Compound; Space group; System; Theory; Remark; Result
Si0.556C0.358N0.086:H glass (19 at.% H, density 2.066 g/cm³); -; -; ML-r2SCAN+rVV10; a learned potential made the glass; Young modulus 114 GPa
S-Ge-Te glass (31 at.% Ge and 31 at.% Te, balance S); -; -; ML-r2SCAN+rVV10; a learned potential made the glass; Young modulus 19.8 GPa
Bi5 Na1 O18 Ta4; Cm, no. 8; -; ML-r²SCAN; -; predicted band gap 3.32 eV
Ga5 Mn8 Ta3; P4/mmm, no. 123; neutral point defect V_Mn, at the Mn-rich extreme; ML-r²SCAN; -; energy of formation 0.83 eV